Estimated by a model fitted to DFT

CuAu(101)–KTaO3(110) (cubic perovskite structure) interface by surrogate r²SCAN+rVV10 (remark: this method failed a lab check: a work of adhesion's change between two substrates) -> work of separation 0.72 J/m²
Pm-3n Nb3Au(110) on I-4 Cu2ZnSnS4(100) by surrogate r²SCAN+rVV10 (remark: this method failed a lab check: work of separation) -> work of separation 2.91 J/m²
Sr(111)–Si-ended RuSi(111) (caesium chloride structure) interface by surrogate r²SCAN+rVV10 (remark: this method has passed no lab check, and failed one on pairs that react) -> work of separation 2.65 J/m²
Pm-3m YPt3(110) on Pm-3m SrHg(110) by surrogate r²SCAN+rVV10 -> work of separation 3.5 J/m²
BaMg2P2(10-11) [P-3m1] covered by ZrSi(111) [Cmcm] by surrogate r²SCAN+rVV10 (remark: this method failed a lab check: work of separation) -> work of separation 1.04 J/m²
Y2C(10-14) [R-3m] covered by Pt(100) [Fm-3m] by surrogate r²SCAN+rVV10 -> work of separation 4.42 J/m²
Ag(001) on NaF(001) (rock salt structure) by surrogate r²SCAN+rVV10 (remark: this method failed a lab check: a work of adhesion's change between two substrates) -> work of separation 0.35 J/m²
GdAlO3(001) [Pnma] covered by Tc(10-11) [P63/mmc] by surrogate r²SCAN+rVV10 (remark: this method failed a lab check: work of separation) -> work of separation 2.15 J/m²
NbIr3(111) [Pm-3m] covered by PtTe(0001) [R-3m] by surrogate r²SCAN+rVV10 -> work of separation 2.14 J/m²
PtSn2(111) [Fm-3m] covered by PtAl(111) [P213] by surrogate r²SCAN+rVV10 -> work of separation 2.32 J/m²
Zr3AlN(010) [Cmcm] covered by Au(111) [Fm-3m] by surrogate r²SCAN+rVV10 -> work of separation 4 J/m²
K2PdCl6(111) [Fm-3m] covered by PtO2(100) [Pnnm] by surrogate r²SCAN+rVV10 -> work of separation 0.59 J/m²